{"compound": "YMnGe", "space_group": "P4/nmm, #129", "method": "ML-PBEsol", "ρ(300 K) [uOhm cm]": 118}
{"compound": "CoRh₂Pt₉", "space_group": "P6̄m2, #187", "method": "ML-PBEsol", "ρ(300 K) [uOhm cm]": 19.8}
{"compound": "Zr₃Ta₂Tc₆Mo", "space_group": "Fm3̄m, #225", "method": "ML-r2SCAN", "ρ(300 K) [uOhm cm]": 9.0}
{"compound": "Sc₂NbC₃", "space_group": "Pnma, #62", "method": "ML-r2SCAN", "ρ(300 K) [uOhm cm]": 41.1}
{"compound": "K2NiF4-type Sr₂CoO₄", "method": "ML-PBEsol", "ρ(300 K) [uOhm cm]": 37.3}
{"compound": "Nd₃Co₁₁B₄", "space_group": "P6/mmm, #191", "method": "ML-r2SCAN", "ρ(300 K) [uOhm cm]": 60}
{"compound": "SrRu₂Ge₂", "space_group": "I4/mmm, #139", "method": "ML-r2SCAN", "ρ(300 K) [uOhm cm]": 26.9}
{"compound": "Nb6FeGeOsRu2", "space_group": "P4/nmm", "method": "ML-r2SCAN", "ρ(300 K) [uOhm cm]": 62}
{"compound": "Sc₂PdO", "space_group": "R3̄m, #166", "method": "ML-r2SCAN", "ρ(300 K) [uOhm cm]": 49}
{"compound": "ZnSc₃N₂", "space_group": "P6₃/mmc, #194", "method": "ML-r2SCAN", "ρ(300 K) [uOhm cm]": 53}
{"compound": "Lu₁₀ZrNbN₈", "space_group": "I4/mmm, #139", "method": "ML-PBEsol", "ρ(300 K) [uOhm cm]": 35.2}
{"compound": "CaRhIrGa₂", "space_group": "I4̄m2, #119", "method": "ML-PBEsol+SOC", "ρ(300 K) [uOhm cm]": 25.4}